Approximate values: calculated results with some random noise added.

Going by approximate DFT-HSE06, the (+/0) CTL above the VBM for Ge on C's site next to Ge on C's site in C (Fd-3m) should be about 0.69 eV.
If approximate DFT-HSE06 is used for Si substituting for Al, Ga or In at the In0.5Al0.5P/In0.5Ga0.5P(001) interface (1.55×10¹⁴ per cm²), the resulting segregation energy E_seg from the In0.5Ga0.5P interior is 0.0 eV.
Approximate DFT-r2SCAN puts the unrelaxed work of separation for a film of largely disordered BaPt on ZrO2, with 2 interfacial O atoms per nm² (remark: a learned potential made the glass) at 3.3 J m-2.
For reference, the approximate DFT-r2SCAN formation energy ΔE_f per vacancy for migration of the Re_{Al}–V_{Al} pair in Al (remark: The lowest form has the vacancy as far from the guest as the definition allows, so they may repel, and be kept together only by the definition) is 1.2 eV.
The predicted pairing energy (energy released on pairing) for Sn_{In}^+ + O_{i}^2- -> (Sn_{In}-O_{i})^- for the O_{i}-Sn_{In} associate in monoclinic GaInO4Zn (#10, an ordered alloy) (remark: Sn_In–O_i(-1) is lower with its parts further apart), using approximate DFT-r2SCAN, is about 0.74 eV.
Approximate HSE06 with spin–orbit coupling puts the conduction-band offset (In0.5625Al0.4375As0.75Sb0.25 minus InAs) for the InAs/In0.5625Al0.4375As0.75Sb0.25 interface (substrate: GaSb(001)) at about 0.73 eV.
The table lists the approximate r2SCAN+rVV10 unrelaxed work of separation W_sep for the PdTe2–monolayer BiOI interface as 0.17 J m-2.
Result for the Si-on-Ga or Si-on-In substitutional defect at the interface of In0.25Ga0.75As on (001) GaAs (1.56×10¹⁴ per cm²), approximate DFT-HSE06 level, segregation energy E_seg from the GaAs interior: -0.13 eV.
Using approximate DFT-r2SCAN, we find that the formation energy ΔE_f per vacancy for migration of the Mg_{Cu}–V_{Cu} pair in Cu is 0.98 eV.
Approximate DFT-r2SCAN | Au alloyed with B (T = 500 K) | E_seg at the most stable site | about -0.41 eV
